ML-estimated P-wave velocity of Ho3Si2S8Br at 300 K: 4.26 km/s